# Learned estimates of DFT results for real and hypothetical materials (not simulated directly)

[ML-r²SCAN] amorphous Y69Al31 oxynitride with 18% N (remark: a learned potential made the glass): formation energy = -3.07 eV/atom
[ML-r2SCAN+rVV10 with HSE06 band edges] orthorhombic Sc2Se3(001)/hexagonal LiO(0001): valence offset (film less substrate) = 1.05 eV
[ML-HSE] Sr5As2S2 (No. 14): estimated band gap = 1.66 eV
[ML-r2SCAN+rVV10] bilayer NbReTe4 (remark: this method failed a lab check): work of separation = 0.347 J/m²
[ML-r²SCAN] Ba2Sr3Al9 (No. 166): plasma frequency = 2.90 eV
[ML-HSE06 with spin-orbit coupling where it matters, over all directions] Sr(BrO3)2 (strontium bromate) (No. 43): electron effective mass = 2.31 m_e
[ML-r2SCAN on a learned potential's paths] Ga2SiSe (No. 33), selenium diffusion via vacancies, ion charge: -2, path: the easiest: migration barrier = 1.62 eV
[an ML model of the study of a defect (r2SCAN, against HSE06's band edges)] SnS2 (stannic sulfide) (No. 122), mercury at the sulfur position (remark: further charges may be stable): defect's formation energy in mid-gap, under the growth that favours it = 1.28 eV
[ML-r²SCAN] Ti2NbGe6 (C222), (100) surface: surface energy = 1.55 J/m2
[ML-r²SCAN] ordered Cd0.5Mg0.5O(320) slab (No. 33): ionization potential = 5.59 eV
[ML-DD-RSH-CAM] MgTe (magnesium telluride) (No. 194), fluorine at the tellurium position (remark: further charges may be stable): transition level above valence band (+1/0) = 1.66 eV
[ML-GW (G0W0 from HSE06)] SiMn (No. 2): estimated band gap = 0.44 eV
[ML-r²SCAN] Co0.62Si0.2Zr0.09Nb0.09 amorphous alloy (remark: a learned potential made the glass): formation energy = -0.20 eV/atom
[ML-r²SCAN] Sr3NiGa3 (C2/m): bulk modulus = 36.6 GPa
[ML-r2SCAN with HSE06 band edges] BePd on top of AlGaN2(0001) (remark: this method failed a lab check): electron barrier = 1.66 eV
[ML-r2SCAN and r2SCAN+rVV10] GeSi4H2Br (No. 12): static dielectric constant = 7.9
[ML-r2SCAN+rVV10] Tl(0001)–zircon-structured YPO4(100) interface (remark: this method failed a lab check): work of separation = 0.46 J/m²
[ML-r²SCAN] K3Bi (tripotassium bismuthide) (No. 225), (111) surface: ionization potential = 2.13 eV
[ML-r²SCAN] Ca3Zn4CrFe3Ir8 (No. 8): estimated band gap = 0.00 eV
[ML-r²SCAN] Li2MgSiTe4 (No. 82), Li and Mg on each other's sites, charge: 0: energy to exchange two nearby atoms = 0.43 eV
[ML-r2SCAN+rVV10] MnTeO3 homobilayer (remark: this method failed a lab check): work of separation = 0.466 J/m²
[ML-r²SCAN] ZnSnP2 (P63mc), Zn and Sn on each other's sites, charge: 0: energy to exchange two nearby atoms = 0.67 eV
[ML-HSE06 + spin-orbit coupling] In0.125Ga0.875As0.8125P0.1875/GaAs0.875Sb0.125, coherently strained to (001)-oriented InAs (remark: this method failed a lab check): hole barrier from the first layer into the second = -0.12 eV
[ML-r2SCAN+rVV10 with HSE06 band edges] BaMg2Bi2 (No. 164), indium at the bismuth position (remark: further charges may be stable): transition level above valence band (0/-1) = 0.32 eV
[ML-r2SCAN with HSE06's shift] amorphous Ti77C17In6 oxide (remark: a learned potential made the glass; this method failed a lab check): estimated Tauc gap = 4.02 eV
[ML-r2SCAN with HSE06's shift] amorphous Sb34Ti20Te46 (remark: a learned potential made the glass; this method failed a lab check): estimated Tauc gap = 0.90 eV
[ML-r²SCAN] Ca2Ga2O5(001) slab (No. 61): ionization potential = 5.30 eV
[ML-GGA-PBEsol] Nb5C3N2 (No. 127): estimated band gap = 0.00 eV
[ML-r²SCAN] ScRh5Si4(001) slab (No. 38): surface energy = 1.87 J/m2
[ML-r²SCAN] TaNbMo4 (Cmmm): bulk modulus = 251 GPa
[ML-r2SCAN+rVV10] Cs2RbBP2 (No. 15): electron effective mass = 0.67 m_e
[ML-r²SCAN] AgNb2Se4 (No. 8): bulk modulus = 56 GPa